Neural-network predictions:

| formula | symmetry | case | theory | remark | result |
|---|---|---|---|---|---|
| MgMn3O4 | P63/m | at 300 K | ML-r²SCAN+U | - | κ_lat without phonon-isotope scattering 11 W/m·K |
| Ta20GeOs7Pt3W2 (112) | I4mm, #107 | - | ML-r2SCAN meta-GGA | - | surface energy 2.9 J m-2 |
| Zn0.5Cd0.5S0.8125Te0.1875/Al0.9375Ga0.0625As on GaAs(110) | - | - | ML-HSE06+SOC | this method failed a lab check | CBO (Al0.9375Ga0.0625As − Zn0.5Cd0.5S0.8125Te0.1875) 0.6 eV |
| osmium(0001)/lanthanum scandate (001) | - | - | ML-r²SCAN+rVV10 with HSE06 band edges | - | n-type barrier height 2.5 eV |
| Ba3Pb6Te2Sb7 (2-1-11) | P-31m, #162 | - | ML-r²SCAN+rVV10 | - | surface energy 0.5 J m-2 |
| Y2Sc4Fe9Pt3 | C2, #5 | - | ML-r²SCAN, quasi-harmonic to first order | - | direction-averaged linear expansion coefficient αL(300 K) computed with the r2SCAN functional 10 10⁻⁶/K |
| glassy Ga19La32Te49 | - | - | ML-r²SCAN+rVV10 | a learned potential made the glass | elastic modulus (E) 39 GPa |
| Na5VWS8 (100) | P-4, #81 | from the bulk band edges | ML-HSE06 hybrid DFT | - | ionization potential (IP) 6.0 eV |